Properties predicted by machine learning for real and hypothetical materials:

Ga3 Li4 Nb3 (P3m1) by ML-r²SCAN -> plasma frequency ωp 2.7 eV
Au3 Ba2 In4 La1 (P-4m2) by ML-r²SCAN -> plasma frequency ωp 3.2 eV
Mn1 Rh2 Y1 (Fm-3m) by ML-r²SCAN -> plasma frequency ωp 4.4 eV
Ba1 In2 Pd5 (Immm) by ML-r²SCAN -> plasma frequency ωp 4.1 eV
Mg4 Ni9 Sc2 Te2 Y3 (P-1) by ML-r²SCAN -> plasma frequency ωp 2.5 eV
SrCaCuTe12Pt3 (R-3m) by ML-r2SCAN+rVV10 -> plasma frequency ωp 2.6 eV
Co8 Sr3 Y1 Zn12 (Imma) by ML-r²SCAN -> plasma frequency ωp 2.9 eV
SrY2Ga6 (P6/mmm) by ML-r²SCAN -> plasma frequency ωp 3.9 eV
Ga1 Mn5 Mo1 Ta1 Ti4 (P-4m2) by ML-r²SCAN -> plasma frequency ωp 2.8 eV
ordered Mg1.5Cd0.5Pb (P-4m2) by ML-r²SCAN -> plasma frequency ωp 4.8 eV
Mg8RhGa2 (C2/m) by ML-r²SCAN -> plasma frequency ωp 4.7 eV
Cr1 In2 Pd6 Rh6 Ti1 (Cmmm) by ML-r²SCAN -> plasma frequency ωp 3.5 eV
Ru1 Sc2 Zn4 (P4/nmm) by ML-r²SCAN -> plasma frequency ωp 2.7 eV
Co1 Ir6 (Cmcm) by ML-r²SCAN -> plasma frequency ωp 5.0 eV
Hf3V2Ga6 (Pmmn) by ML-r²SCAN -> plasma frequency ωp 2.3 eV
AlZnAg6Sn10 (P4/nmm) by ML-r²SCAN -> plasma frequency ωp 5.8 eV
Ag1 Pb15 Pt3 Te50 (Cmmm) by ML-r2SCAN+rVV10 -> plasma frequency ωp 2.0 eV
Al3 Fe1 Sc2 Si2 Y1 (Amm2) by ML-r²SCAN -> plasma frequency ωp 1.2 eV
Mn1 Pt5 Sc6 (Immm) by ML-r²SCAN -> plasma frequency ωp 4.8 eV
P1 Pr2 (I4/mmm) by ML-r2SCAN+rVV10 -> plasma frequency ωp 3.3 eV
C3 Sc2 Si3 V4 (C2/c) by ML-r²SCAN -> plasma frequency ωp 2.4 eV
Mn3 Ni4 Sb5 (P-43m) by ML-r²SCAN -> plasma frequency ωp 4.3 eV
CaNb2Pd4 (I4/mmm) by ML-r²SCAN -> plasma frequency ωp 3.9 eV
In1 Pd4 Sc3 (P4/mmm) by ML-r²SCAN -> plasma frequency ωp 5.2 eV
Ag2 Mg2 O6 Sb1 (C2/m) by ML-r²SCAN -> plasma frequency ωp 1.2 eV
Pt1 Sb1 Sr1 (I41md) by ML-r2SCAN+rVV10 -> plasma frequency ωp 3.7 eV
Co6 In1 La3 Mg3 Sn1 (R-3m) by ML-r²SCAN -> plasma frequency ωp 1.7 eV
Ge2 Pt9 S2 (I-4m2) by ML-r²SCAN -> plasma frequency ωp 2.6 eV
Ag9 Ca2 Sr1 (R-3m) by ML-r²SCAN -> plasma frequency ωp 4.7 eV
Ba2BeSn7 (P-4m2) by ML-r²SCAN -> plasma frequency ωp 4.9 eV
Ag1 Zn3 Zr4 (P4/mmm) by ML-r²SCAN -> plasma frequency ωp 2.9 eV
URuSi (Pnma) by ML-r²SCAN -> plasma frequency ωp 1.5 eV